Machine-learning estimates, not calculations

| Formula | Functional | Remark | Work of separation W_sep [J/m^2] |
|---|---|---|---|
| fcc Co(110)/Ba3Nb2O8(0001) | ML-estimated r²SCAN+rVV10 | this method failed a lab check: work of separation | 0.35 |
| CuAl(11-2)/Zr2Ni(101) | ML-estimated r²SCAN+rVV10 | - | 3.5 |
| K(110) on SrMoO3(110) (cubic perovskite structure) | ML-estimated r²SCAN+rVV10 | this method has passed no lab check, and failed one on pairs that react | 0.64 |
| I4/mcm Ni2B(101) on Fm-3m NaI(100) | ML-estimated r²SCAN+rVV10 | this method failed a lab check: work of separation | 0.7 |
| P2/c GdTaO4(001) on Fm-3m CaO(100) | ML-estimated r²SCAN+rVV10 | - | 1.01 |
| Cmcm V2B3(010) on Fd-3m ScNi2(100) | ML-estimated r²SCAN+rVV10 | - | 4.46 |
| Im-3m Ta(110) on P42/nmc HfO2(001) | ML-estimated r²SCAN+rVV10 | this method failed a lab check: work of separation | 2.29 |
| Hf3Si2(100)/ZnAl2O4(100) | ML-estimated r²SCAN+rVV10 | this method failed a lab check: work of separation | 2.83 |
| I4/mmm WSi2(110) on Pm-3m NdCd(100) | ML-estimated r²SCAN+rVV10 | - | 3.08 |
| MnGa(001)/NiAl(110) | ML-estimated r²SCAN+rVV10 | - | 3.41 |
| RuAl(100)/Ni(100) | ML-estimated r²SCAN+rVV10 | - | 4.67 |
| I4/mmm TiAl3(101) on Fd-3m HfMo2(111) | ML-estimated r²SCAN+rVV10 | - | 4.56 |
| Fm-3m Yb(110) on Fm-3m Li2Se(111) | ML-estimated r²SCAN+rVV10 | this method failed a lab check: work of separation | 0.64 |
| I4/mcm Mo2B(001) on Fm-3m LuS(100) | ML-estimated r²SCAN+rVV10 | - | 2.53 |
| HoS(100)/HfN(100) | ML-estimated r²SCAN+rVV10 | - | 1.42 |
| PdGe(101)/ThNi2(0001) | ML-estimated r²SCAN+rVV10 | - | 3.49 |
| LiPd(10-11)/RuGa2(010) | ML-estimated r²SCAN+rVV10 | this method failed a lab check: work of separation | 2.64 |
| Li(100)/NaN3(01-12) | ML-estimated r²SCAN+rVV10 | this method failed a lab check: work of separation | 0.61 |
| HfIr3(100)/AuI(001) | ML-estimated r²SCAN+rVV10 | this method failed a lab check: work of separation | 1.32 |
| NiCl2(0001)/hexagonal CdS(10-10) | ML-estimated r²SCAN+rVV10 | - | 0.22 |
| I4/mcm Ni2B(211) on C2/m NbTe2(20-1) | ML-estimated r²SCAN+rVV10 | - | 1.34 |
| LaCu2(0001)/PtCoO2(0001) | ML-estimated r²SCAN+rVV10 | - | 4.87 |
| Be(0001) on Mo2C(111) (ζ-Fe2N structure) | ML-estimated r²SCAN+rVV10 | this method has passed no lab check, and failed one on pairs that react | 3.14 |
| tetragonal MoO2(101)/Ta2AlC(0001) | ML-estimated r²SCAN+rVV10 | - | 3.92 |
| TaNi2(110)/Hf2S(0001) | ML-estimated r²SCAN+rVV10 | - | 4.36 |
| Amm2 BaTiO3(100) on Fd-3m Si(110) | ML-estimated r²SCAN+rVV10 | - | 1.68 |
| WSi2(101)/CaCN2(01-12) | ML-estimated r²SCAN+rVV10 | this method failed a lab check: work of separation | 0.63 |
| I41md NbP(001) on R-3m AgScO2(01-12) | ML-estimated r²SCAN+rVV10 | this method failed a lab check: work of separation | 2.93 |
| P4/mmm TaRu(101) on I-42d CuInTe2(110) | ML-estimated r²SCAN+rVV10 | this method failed a lab check: work of separation | 2.07 |
| Ibam Ba2ZnSb2(010) on P-421m BaS3(001) | ML-estimated r²SCAN+rVV10 | - | 0.54 |
| Sc4C3(100)/ferroelectric orthorhombic ZrO2(100) | ML-estimated r²SCAN+rVV10 | - | 2.37 |
| Sc5Ge3(10-10)/BaSnO3(110) | ML-estimated r²SCAN+rVV10 | this method failed a lab check: work of separation | 4.45 |